crystal; symmetry; method; G [GPa]
C14H24O2; P21; ML-r²SCAN+rVV10; 5.5
Ni5 Pt6 Ti1; Pbca; ML-r²SCAN+D4; 98
Ni2Hf7O5; Cmmm; ML-DFT-r2SCAN; 102
Pd1 Si2 V1; R3m; ML-DFT-r2SCAN; 66
Cs2 F4 Ga3 Rb4 Se8; Cmce; ML-DFT-r2SCAN; 8.2
V3Mo5; P4/mmm; ML-DFT-r2SCAN; 94
Ca4 Co4 Mo3 O24 W1; P312; ML-DFT-r2SCAN; 41.3
LaIn3; Pm-3m; ML-r²SCAN+rVV10; 32.7
C12H24Cl2AgMn2N4O8; P-1; ML-r²SCAN+rVV10; 7.9
C14H16N6NiO4Se2; P-1; ML-r²SCAN+rVV10; 7.2
Ba2InAlO5; P63/mmc; ML-DFT-PBEsol; 43.9
P3 S4 Sb1 Y8; Pmm2; ML-r²SCAN+rVV10; 58
Pd2ZnIn3; P63/mmc; ML-DFT-r2SCAN; 33.8
C3 Fe17 Tb2; R-3m; ML-DFT-r2SCAN; 84
Ga3 H2 O6; Pnma; ML-r²SCAN+U; 77
Mg2 Sc1; Cmcm; ML-DFT-r2SCAN; 25.8